Q: What does ML-r2SCAN+rVV10 give for glassy Al2O3-MgO-P2O5 (44.4 mol% Al2O3 and 6 mol% P2O5, balance MgO) (remark: a learned potential made the glass)?
A: The Young modulus is 128 GPa.

Q: What does an ML model of the study of adsorption in HSE06+D4 (starting from r2SCAN's structures) give for a Nb3SiMo10(10-10) slab (P63/mmc, No. 194)?
A: The adsorption energy of carbon from HSE06 with the D4 dispersion correction is 0.80 eV.

Task: estimate the ML-r2SCAN+rVV10 result for the (100) surface of Cd(IO3)2 (P21/c).
Answer: specific surface energy 0.59 J/m²

Q: What does ML-HSE06 + spin-orbit coupling give for the Ga0.875In0.125P/AlSb0.5625As0.4375 heterojunction, (001) orientation, at the in-plane lattice constant of Al0.3125Ga0.6875P (remark: this method failed a lab check)?
A: The E_c(AlAs0.4375Sb0.5625) - E_c(In0.125Ga0.875P) is -0.64 eV.